Values estimated by a neural network (not first-principles results).

## SrNdScTe4 (P2/m)
ML-HSE06 hybrid DFT results
n: 2.73

## ThZr2O6 (P21/c)
ML-r²SCAN, of the electrons alone, at long wavelengths results
n: 2.15

## Gd2Cu2TeP4WO20 (C2/m)
ML-HSE06 hybrid DFT results
n: 1.82

## LaMnIn4Se5S2 (P21)
ML-HSE06 hybrid DFT results
n: 2.92

## TiBi12B6Sb2O32 (C2/c)
ML-r²SCANh, of the electrons alone, at long wavelengths results
n: 2.18

## Y2WO6 (C2/c)
ML-r2SCAN meta-GGA results
n: 2.07

## GdY3O6 (Pm)
ML-HSE06, of the electrons alone, at long wavelengths results
n: 1.96

## CdSiP2 chalcopyrite
ML-r2SCAN meta-GGA results
n: 3.10